formula; symmetry; method; effective mass (holes) [mₑ]
As7 Br1 La2; No. 198; ML-DFT (r2SCAN); 1.8